Estimates for ideal, clean interfaces

[surrogate r²SCAN+rVV10] IrO2(100)/ThRh3(100) interface: work of separation = 3.4 J/m²
[surrogate r²SCAN+rVV10] ZrRu(110)/TmIn3(100) interface: work of separation = 2.93 J/m²
[surrogate r²SCAN+rVV10] Cmcm YGe3(001) on P4/nmm ThOTe(001) (remark: this method failed a lab check: work of separation): work of separation = 0.45 J/m²
[surrogate r²SCAN+rVV10] SrNbO3(100)/YGa2(10-11) interface: work of separation = 2 J/m²
[surrogate r²SCAN+rVV10] In(001)/trigonal La2O3(01-11) interface (remark: this method failed a lab check: work of separation): work of separation = 0.6 J/m²
[surrogate r²SCAN+rVV10] In(101) on TaB(111) (CrB structure) (remark: this method has passed no lab check, and failed one on pairs that react): work of separation = 2.37 J/m²
[surrogate r²SCAN+rVV10] Sr2NBr(0001)/tetragonal PbTiO3(100) interface: work of separation = 0.34 J/m²
[surrogate r²SCAN+rVV10] ScGe(010)/Cu2S(100) interface (remark: this method failed a lab check: work of separation): work of separation = 1.54 J/m²
[surrogate r²SCAN+rVV10] Fm-3m Pt(100) on P6/mmm ThNi2(0001): work of separation = 5.05 J/m²
[surrogate r²SCAN+rVV10] Ti-ended Ti2AlN(0001) (211 MAX structure)–Au(111) interface (remark: this method has passed no lab check, and failed one on pairs that react): work of separation = 4.59 J/m²
[surrogate r²SCAN+rVV10] Al2O3(11−20) (corundum structure)–K(110) interface (remark: this method failed a lab check: a work of adhesion's change between two substrates): work of separation = 0.72 J/m²
[surrogate r²SCAN+rVV10] LaMg(110)/ScAlCO(01-12) interface (remark: this method failed a lab check: work of separation): work of separation = 1.5 J/m²
[surrogate r²SCAN+rVV10] Ni3Si(110)/Cu(111) interface: work of separation = 3.64 J/m²
[surrogate r²SCAN+rVV10] MgB9N(0001)/B6O(0001) interface: work of separation = 4.71 J/m²
[surrogate r²SCAN+rVV10] Cmcm Gd3NbO7(100) on P2/c ScTaO4(110): work of separation = 2.11 J/m²
[surrogate r²SCAN+rVV10] P4/mmm TaRu(110) on P3121 AlPO4(0001) (remark: this method failed a lab check: work of separation): work of separation = 2.03 J/m²
[surrogate r²SCAN+rVV10] YOF(0001)/Ba3Nb2O8(0001) interface: work of separation = 0.29 J/m²
[surrogate r²SCAN+rVV10] ZrSi2(001) (C49 structure)–Y(0001) interface (remark: this method has passed no lab check, and failed one on pairs that react): work of separation = 2.78 J/m²
[surrogate r²SCAN+rVV10] Rh2P(100)/Sm2O2S(01-11) interface (remark: this method failed a lab check: work of separation): work of separation = 1.82 J/m²
[surrogate r²SCAN+rVV10] SiGe(110)/WO3(001) interface: work of separation = 1.07 J/m²
[surrogate r²SCAN+rVV10] P21/c MoO2(100) on I41/amd ScPO4(110) (remark: this method failed a lab check: work of separation): work of separation = 1.3 J/m²
[surrogate r²SCAN+rVV10] P42/mnm V8N(100) on R-3m B6P(10-11) (remark: this method failed a lab check: work of separation): work of separation = 5 J/m²
[surrogate r²SCAN+rVV10] Fd-3m LaRu2(111) on R-3m Ti8C5(0001): work of separation = 3.27 J/m²
[surrogate r²SCAN+rVV10] Pnnm CrB4(100) on P4/mmm FePt(001): work of separation = 6.66 J/m²